Estimates, from a fitted model

# ML-estimated room-temperature thermal conductivity [W/(cm K)]; ML-estimated enthalpy of formation [eV/atom]; ML-estimated Debye temperature [K]; ML-estimated bulk modulus [GPa]
CaPrGaO4 is 0.032 -3.2 470 133
Mg2Ge0.26Si0.74 is 0.040 -0.27 545 54
In0.3Hf0.5F3.7 is 0.019 -3.2 278 31.7
GeSi2Cl4 is 0.012 -1.0 188 12.2
Cd8SiSn3 (#225) is 0.21 0.00 183 50.0
CoSbAu is 0.16 -0.08 250 130
Na3AgTe2 is 0.009 -0.8 177 23.1
HfMnSb is 0.09 -0.51 281 99
K4PrP12 is 0.014 -0.56 266 21.9
Cd0.68Sr0.32F2 is 0.020 -3.0 313 74
Al4Pt3O12 is 0.16 -2.1 581 245
AuPdSn is 0.28 -0.39 198 123
CsPd0.16Ge0.84Br3 is 0.0036 -1.3 143 14.0
In6Ga10HgS25 is 0.013 -0.9 260 42.7
CsAlAg3F7 is 0.0058 -2.4 235 52
La1.28Y0.72O3 is 0.038 -3.8 394 127